Surrogate-model predictions

[ML-predicted r2SCAN+rVV10] Im-3m Nb (100) with an Im-3m Cs (100) overlayer: work of separation = 0.7 J/m²
[ML-predicted r2SCAN+rVV10] R-3m BaNiF6 (10-10) with a Fm-3m NaF (100) overlayer: work of separation = 0.28 J/m²
[ML-predicted r2SCAN+rVV10] TiN(001) on SrHfO3(001) (orthorhombic perovskite structure) (remark: this method failed a lab check: a work of adhesion's change between two substrates): work of separation = 1.17 J/m²
[ML-predicted r2SCAN+rVV10] Fm-3m Rh (110) with a C2/m Pt3Si (10-1) overlayer: work of separation = 4.05 J/m²